# Surrogate-model predictions for known or invented materials (not first-principles results)

ML-r²SCAN gives Cr37Te36 [No. 143] a shear elastic modulus of 14.8 GPa.
ML-r2SCAN+rVV10 gives a (210)-oriented surface of PtSrAs [No. 198] an electron work function of 3.53 eV.
ML-r²SCAN predicts that a (11-22)-oriented surface of scandium diboride (ScB2) [No. 191] has a surface formation energy of 2.73 J/m².
ML-r²SCAN gives Sn2CuIrTa2 [No. 122] (temperature: 300) a mean κ_lat at 300 K with no phonon–isotope scattering (r2SCAN phonon BTE) of 11.2 W/(m·K).
ML-r2SCAN+rVV10 predicts that Bi2Fe2Rb2TeI9 [No. 9] has a conduction-band effective mass of 3.8 m_0.
ML-PBEsol predicts that Cu14Zn4HfCaBa [No. 38] has an incompressibility of 101 GPa.
ML-r²SCAN gives IrRu5Ti6 [No. 71] a plasma frequency of 3.97 eV.
ML-r²SCAN predicts that a ZrCr2 contact to In2AsP(110) has an interface energy per unit area of -0.28 J/m².
ML-r2SCAN+rVV10 gives aluminum zirconium hafnium yttrium oxynitride glass (Al0.5Zr0.35Hf0.09Y0.06O1.209N0.341) (remark: a learned potential made the glass) a density of 4.94 g cm⁻³.
ML-HSE06 + spin-orbit coupling gives the junction between Ga0.75In0.25Sb and Al0.125Ga0.875As0.3125Sb0.6875, (001) orientation, at the in-plane lattice constant of InP (remark: this method failed a lab check) a ΔEv (In0.25Ga0.75Sb relative to Al0.125Ga0.875As0.3125Sb0.6875) of 0.42 eV.
ML-r2SCAN+rVV10 predicts that a (011)-oriented surface of strontium tellurate (SrTeO4) [No. 14] has a surface formation energy of 0.82 J/m².
ML-r²SCAN predicts that Mo with P in solid solution (500 K) has a free energy change per solute atom on segregation from the bulk to grain boundaries of -1.83 eV.